Estimates, from a fitted model

# ML-estimated Debye temperature [K]; ML-estimated average atomic volume [Å³]; ML-estimated formation enthalpy [eV/atom]; ML-estimated bulk modulus B [gigapascals]
MgSc2O4: 680, 11.70, -3.69, 170
Sb2Pd2Se3S2: 180, 22.9, -0.34, 32
Ba0.3Sr0.7Pb3: 130, 31.7, -0.43, 36
B2Li13Y3: 290, 21.8, -0.09, 21
CsRu2Sb2: 180, 27.2, -0.30, 38
Ti5Cd2Al: 360, 17.84, -0.18, 110
AlLuSi: 380, 18.59, -0.61, 90
Ir0.5626Hf0.0174Rh0.36Se2: 230, 18.97, -0.45, 110
Zn0.8Co0.2S: 330, 19.55, -0.91, 74
Al2As4Ba3: 230, 29.7, -1.11, 41
Ru0.86Rh0.14Sb2: 320, 21.1, -0.25, 120
Ce3Bi4Ir3: 200, 24.4, -0.74, 100
cubic B5Re24 (I-43m): 360, 12.95, -0.14, 400
Ca4Gd2P4V: 320, 23.9, -1.21, 62
SiV2: 590, 13.31, -0.55, 190
AlB2RhYb2: 310, 15.03, -0.67, 130
CeSiSn: 270, 24.3, -0.65, 71
Rh0.9Sb0.84Se0.25S0.75: 350, 18.51, -0.62, 130
Cr0.2In1.8P2O7: 370, 13.85, -2.27, 70
KNbTe2: 230, 27.6, -0.81, 49
ordered Ag2Te0.5S2.5: 190, 20.8, -0.11, 48
Nb0.91Ta0.09: 260, 18.07, -0.04, 170
hexagonal Na2Rb (P63/mmc): 110, 54.6, 0.01, 4.7
Nb0.56Zr0.44: 210, 20.3, -0.04, 120
As2Cr2K: 230, 21.1, -0.40, 39
CsNi2As2: 190, 22.8, -0.46, 39
BaSe8Sn2Tm2: 200, 27.2, -1.36, 42
IBr3: 110, 35.4, -0.16, 9
OP2: 310, 19.51, -0.86, 16
NbTaZr: 190, 19.93, -0.05, 140
B2CCo2Nd: 480, 11.29, -0.44, 180
AlNi4Yb: 350, 13.52, -0.49, 150